Machine-learning estimates, not calculations

When the monoclinic TaSe3(10-1)/rhombohedral Ba3Nb2O8(0001) interface is calculated with estimated r2SCAN+rVV10 (remark: this method failed a lab check: work of separation), the work of separation per unit area is 0.29 J/m2.
When Pnma Cr3C(011) on Fm-3m LuS(100) is calculated with estimated r2SCAN+rVV10, the work of separation per unit area is 2.48 J/m2.
When the cubic Ar(111)/tetragonal Li2CN2(101) interface is calculated with estimated r2SCAN+rVV10, the work of separation per unit area is 0.1 J/m2.
When the rhombohedral Ga2O3(01-12)/orthorhombic Ca2Ge(001) interface is calculated with estimated r2SCAN+rVV10, the work of separation per unit area is 1.8 J/m2.
We ran estimated r2SCAN+rVV10 on the hexagonal Zr5Si3(0001)/trigonal SrZn2P2(0001) interface (remark: this method failed a lab check: work of separation) and found that its work of separation per unit area is 2.3 J/m2.
When the body-centered tetragonal In(101)/L12 NbRh3(100) interface is calculated with estimated r2SCAN+rVV10, the work of separation per unit area is 3.55 J/m2.
When the cubic LaS(100)/orthorhombic Sr3As4(110) interface is calculated with estimated r2SCAN+rVV10 (remark: this method failed a lab check: work of separation), the work of separation per unit area is 0.95 J/m2.
We ran estimated r2SCAN+rVV10 on Fd-3m YIr2(111) on Pbcm PbO(100) (remark: this method failed a lab check: work of separation) and found that its work of separation per unit area is 1.2 J/m2.
When the cubic CoGa(110)/half-Heusler VFeSb(100) interface is calculated with estimated r2SCAN+rVV10 (remark: this method failed a lab check: work of separation), the work of separation per unit area is 2.35 J/m2.
We ran estimated r2SCAN+rVV10 on the body-centered tetragonal In(001)/tetragonal Rb2CaH4(001) interface (remark: this method failed a lab check: work of separation) and found that its work of separation per unit area is 0.39 J/m2.
We ran estimated r2SCAN+rVV10 on the cubic Mo3Ge(100)/WC-type MoP(10-10) interface and found that its work of separation per unit area is 3.62 J/m2.
We ran estimated r2SCAN+rVV10 on the cubic BaSnO3(100)/cubic CuI(100) interface and found that its work of separation per unit area is 0.84 J/m2.
When the C15 NdMg2(111)/trigonal SrMg2Sb2(0001) interface is calculated with estimated r2SCAN+rVV10 (remark: this method failed a lab check: work of separation), the work of separation per unit area is 1.23 J/m2.
When the La(111)/Ti2N(110) interface is calculated with estimated r2SCAN+rVV10 (remark: this method has passed no lab check, and failed one on pairs that react), the interface separation energy is 2.51 J/m2.
We ran estimated r2SCAN+rVV10 on the cubic ScAuSn(110)/rock-salt KH(110) interface and found that its work of separation per unit area is 0.87 J/m2.
We ran estimated r2SCAN+rVV10 on Pm-3m Ni3Si(110) on P42/mnm SnO2(110) (remark: this method failed a lab check: work of separation) and found that its work of separation per unit area is 2.14 J/m2.
We ran estimated r2SCAN+rVV10 on the Sc(0001)/Y2Si2O7(111) interface (remark: this method failed a lab check: a work of adhesion's change between two substrates) and found that its interface separation energy is 1.7 J/m2.
We ran estimated r2SCAN+rVV10 on the cubic SrMg(111)/fcc Cu(100) interface and found that its work of separation per unit area is 2.05 J/m2.
We ran estimated r2SCAN+rVV10 on the tetragonal SnO(001)/tetragonal SmSF(001) interface and found that its work of separation per unit area is 0.61 J/m2.
We ran estimated r2SCAN+rVV10 on I4/mmm Ca4Bi2O(001) on P4/nmm TmOI(001) and found that its work of separation per unit area is 0.33 J/m2.
When the fcc Pd(100)/hexagonal Re(10-11) interface is calculated with estimated r2SCAN+rVV10, the work of separation per unit area is 5.09 J/m2.
We ran estimated r2SCAN+rVV10 on the cubic Mo3Ga(110)/hexagonal Zr(0001) interface and found that its work of separation per unit area is 4.39 J/m2.
When the tetragonal TiAl3(001)/fcc Au(110) interface is calculated with estimated r2SCAN+rVV10, the work of separation per unit area is 3.14 J/m2.
When the tetragonal YB4(100)/cubic PtAl(111) interface is calculated with estimated r2SCAN+rVV10, the work of separation per unit area is 3.31 J/m2.
We ran estimated r2SCAN+rVV10 on the β-W(110)/fcc Pt(100) interface and found that its work of separation per unit area is 6.18 J/m2.
When P63/mmc Re(10-11) on P63/mmc Cr2AlC(10-10) is calculated with estimated r2SCAN+rVV10, the work of separation per unit area is 3.34 J/m2.
We ran estimated r2SCAN+rVV10 on the tetragonal CuAl2(110)/monoclinic Nb6C5(110) interface and found that its work of separation per unit area is 2.89 J/m2.
When Fd-3m LiZn(111) on I4/mmm Dy2O2Te(103) is calculated with estimated r2SCAN+rVV10 (remark: this method failed a lab check: work of separation), the work of separation per unit area is 0.96 J/m2.
When the rhombohedral NaHF2(11-20)/monoclinic HfSe3(001) interface is calculated with estimated r2SCAN+rVV10, the work of separation per unit area is 0.22 J/m2.
When the Ti(0001)/Mo2C(110) interface is calculated with estimated r2SCAN+rVV10 (remark: this method has passed no lab check, and failed one on pairs that react), the interface separation energy is 5.16 J/m2.
When P-3m1 SiTe2(10-10) on P63/mmc Ti(0001) is calculated with estimated r2SCAN+rVV10, the work of separation per unit area is 2.79 J/m2.
We ran estimated r2SCAN+rVV10 on the cubic TiCoSb(100)/cubic ZnGa2O4(100) interface and found that its work of separation per unit area is 2.75 J/m2.